Estimated by a model fitted to DFT

compound & method & remark & work of separation [J/m²] \\
\hline
Im-3m W(110) on R-3m TlBiS2(01-12) & ML-predicted r2SCAN+rVV10 & this method failed a lab check: work of separation & 2.34 \\
Li(100) grown on K(100) & ML-predicted r2SCAN+rVV10 & - & 0.36 \\
LaCuO3(01-12) grown on Au(100) & ML-predicted r2SCAN+rVV10 & - & 1.61 \\
Mo3Ge(111) grown on Ba2NF(0001) & ML-predicted r2SCAN+rVV10 & this method failed a lab check: work of separation & 1.43 \\
Sr(0001) grown on SrMg2N2(0001) & ML-predicted r2SCAN+rVV10 & this method failed a lab check: work of separation & 0.64 \\
RbTbSe2(11-20) grown on SrMg2Sb2(0001) & ML-predicted r2SCAN+rVV10 & - & 0.71 \\
ferroelectric orthorhombic ZrO2(100) grown on tetragonal HfO2(001) & ML-predicted r2SCAN+rVV10 & - & 2.64 \\
Sb(0001) on Ti-ended Ti2SC(0001) (211 MAX structure) & ML-predicted r2SCAN+rVV10 & this method has passed no lab check, and failed one on pairs that react & 2.32 \\
YOF(0001) grown on AgScSe2(0001) & ML-predicted r2SCAN+rVV10 & - & 0.52 \\
R-3m PtCoO2(01-12) on P-31m Ta2N(10-10) & ML-predicted r2SCAN+rVV10 & - & 3.3 \\
Ba(110) on Y2SiO5(001) (X2 oxyorthosilicate structure) & ML-predicted r2SCAN+rVV10 & this method failed a lab check: a work of adhesion's change between two substrates & 1.03 \\
film of Pb(111) on MgSiN2(100) (β-NaFeO2 structure) & ML-predicted r2SCAN+rVV10 & this method failed its lab check & 0.97 \\
DyCl3(001) grown on YScO3(001) & ML-predicted r2SCAN+rVV10 & - & 0.9 \\
film of Ca(111) on GeO2(101) (rutile structure) & ML-predicted r2SCAN+rVV10 & this method failed a lab check: a work of adhesion's change between two substrates & 3.83 \\
I-42d CdSnP2(100) on I4/mcm Ba3TiS5(001) & ML-predicted r2SCAN+rVV10 & - & 0.87 \\
Tm(10-10) grown on LaNbO4(010) & ML-predicted r2SCAN+rVV10 & this method failed a lab check: work of separation & 1.91 \\
film of Cu(001) on AlF3(10−10) (rhombohedral trifluoride structure) & ML-predicted r2SCAN+rVV10 & this method failed a lab check: a work of adhesion's change between two substrates & 0.26 \\
Ti5Si3(10-11) grown on Na(110) & ML-predicted r2SCAN+rVV10 & - & 1.15 \\
RbLuO2(10-14) grown on WSe2(0001) & ML-predicted r2SCAN+rVV10 & - & 0.44 \\
Fe3Al(110) grown on RbTmS2(10-14) & ML-predicted r2SCAN+rVV10 & this method failed a lab check: work of separation & 1.42 \\
Fm-3m LuS(100) on Im-3m K(100) & ML-predicted r2SCAN+rVV10 & - & 0.3 \\
Ge(100) grown on HgF2(110) & ML-predicted r2SCAN+rVV10 & - & 1.93 \\
SrSnO3(001) grown on RbLuO2(0001) & ML-predicted r2SCAN+rVV10 & - & 0.58 \\
ZrTe(10-10) grown on Ta(100) & ML-predicted r2SCAN+rVV10 & - & 1.83 \\